A machine-learned model estimated all of the following values to approximate the stated functional; they are not calculations or measurements. Some random noise has been added.

When As on the W sublattice as a nearest neighbour of an added N atom on top of the layer in monolayer WS2 is treated with estimated HSE06, the binding energy (energy released when two neutral defects form a neutral pair) is 1.49 eV.
Within estimated r2SCAN+rVV10, the separation energy per unit area (after relaxation, impurity kept on the side that minimizes the energy) for the Re(0001)/rock salt-type TiC(110) boundary decorated with 5.3e14 S atoms per square centimetre (remark: this method has passed no lab check, and failed one on pairs that react) comes to 2.2 J/m2.
The short answer is that the estimated HSE06 pair stabilization energy (energy saved by combining two neutral defects into a neutral complex) for the Na-on-W substitution next to Sn on the W sublattice in bulk 2H-WS2 is about 1.2 eV.
Going by estimated HSE06, the binding energy for one Pd atom in place of a host Si atom with C occupying one O site as its nearest neighbour in α-quartz SiO2 (remark: all defects neutral) should be 3.7 eV.
In this work, the neutral-pair binding energy (positive when the pair is more stable than its separate neutral parts) for an interstitial Na atom next to the Mg_Si substitutional defect in HfSiO4 at the estimated HSE06 level is about 6.68 eV.
At the estimated HSE06 level, the binding energy of the added interstitial for an interstitial Ni atom attached to a vacancy whose nearest neighbours include three Te in Ge (remark: all defects neutral) is 2.12 eV.
Method: estimated r2SCAN; property: bulk-to-interface segregation energy; structure: the Ag_i defect at the interface of SiGe(110) with an overlayer of Pt2Si (remark: an idealized interface); value: -1.73 eV.
Our estimated r2SCAN+rVV10 estimate of the interfacial work of separation (both surfaces relaxed, impurity retained by the one that binds it more strongly) for rock salt-type HfN(001) coated with Sn(100), with B at 0.92 monolayer coverage at the boundary (remark: this method has passed no lab check, and failed one on pairs that react) is 1.97 J/m2.
Note on B substituting for Ge directly beside one B atom in place of a host Ge atom in germanium: neutral-pair binding energy (positive when the pair is more stable than its separate neutral parts) with estimated HSE06 is about -0.3 eV.
At the estimated HSE06 level, the binding energy (neutral pair relative to its separate neutral parts, positive if bound) for the Mo interstitial next to Se occupying one O site in Si2N2O (Cmc21) is about 0.5 eV.
Here the interface segregation energy (referenced to the dopant inside the semiconductor, negative if the best interface site attracts it) for Sb substituting for Si at an interface site in the Gd5Si3/Si(111) stack (remark: an idealized interface) is given by estimated r2SCAN as about -1.65 eV.
The estimated HSE06 data give the pair stabilization energy (energy saved by combining two neutral defects into a neutral complex) for silicon with interstitial Ni sitting right next to substitutional N as 1.29 eV.
Next is the Ta interstitial attached to the Te4V cluster in Ge, where estimated HSE06 puts the interstitial binding energy (relative to the existing neutral cluster and a distant neutral interstitial, positive if bound) at 1.51 eV.
For SnO2(101) (rutile structure) coated with Pt(111), with C at 6.4 atoms per nm² at the boundary (remark: this method failed a lab check: a work of adhesion's change between two substrates), we find the estimated r2SCAN+rVV10 work of separation to be about 1.9 J/m2.
Question: For a vacancy whose nearest neighbours include one Sb in silicon after capturing an extra Ta atom between lattice sites (remark: all defects neutral), what is the binding energy of the added interstitial in estimated HSE06? Answer: 2.9 eV.
Result for the TiAl(101)/Ti2N(101) (anti-rutile structure) boundary decorated with 1.1e15 C atoms per square centimetre (remark: this method has passed no lab check, and failed one on pairs that react), estimated r2SCAN+rVV10 level, separation energy per unit area (after relaxation, impurity kept on the side that minimizes the energy): 3.5 J/m2.
The estimated HSE06 number for the trapping energy (energy released when the neutral cluster binds one more neutral interstitial) of the defect in germanium made by adding one O atom in an interstitial position to the vacancy-dopant cluster P2V is 1.7 eV.
